{"formula": "Sn3TeSe2", "sg": "P4/mmm", "xc": "ML-r2SCAN+rVV10", "bulk modulus [GPa]": 51.4}
{"formula": "SrSi3YbSnTe6", "sg": "P3m1", "xc": "ML-r2SCAN+rVV10", "bulk modulus [GPa]": 34.3}
{"formula": "ZnGa4As4O", "sg": "R3m", "xc": "ML-DFT-r2SCAN", "bulk modulus [GPa]": 79}
{"formula": "YSn2TaO8", "sg": "C2", "xc": "ML-DFT-r2SCAN", "bulk modulus [GPa]": 175}
{"formula": "HfTa6O12", "sg": "Imm2", "xc": "ML-DFT-r2SCAN", "bulk modulus [GPa]": 215}
{"formula": "Pt9Ag17Sb", "sg": "R3m", "xc": "ML-r2SCAN+rVV10", "bulk modulus [GPa]": 154}
{"formula": "Nb2PtAl", "sg": "P4/mmm", "xc": "ML-DFT-r2SCAN", "bulk modulus [GPa]": 196}
{"formula": "V4Al2CN", "sg": "P-3m1", "xc": "ML-DFT-r2SCAN", "bulk modulus [GPa]": 190}
{"formula": "ScSeO4", "sg": "Pc", "xc": "ML-DFT-r2SCAN", "bulk modulus [GPa]": 60}
{"formula": "VTiAl3Au", "sg": "C2", "xc": "ML-DFT-r2SCAN", "bulk modulus [GPa]": 126}
{"formula": "Pb2Cu9O8", "sg": "P-1", "xc": "ML-r2SCAN+U", "bulk modulus [GPa]": 58}
{"formula": "Ag5Ga3Te6I2", "sg": "I-43m", "xc": "ML-r2SCAN+rVV10", "bulk modulus [GPa]": 40.7}
{"formula": "CuPt2In4", "sg": "R-3m", "xc": "ML-DFT-r2SCAN", "bulk modulus [GPa]": 102}
{"formula": "BaCa2ScU3O12", "sg": "C2/c", "xc": "ML-DFT-r2SCAN", "bulk modulus [GPa]": 136}
{"formula": "Sc6Ge", "sg": "P-31m", "xc": "ML-DFT-r2SCAN", "bulk modulus [GPa]": 63}
{"formula": "TaV2C2", "sg": "R-3m", "xc": "ML-DFT-r2SCAN", "bulk modulus [GPa]": 254}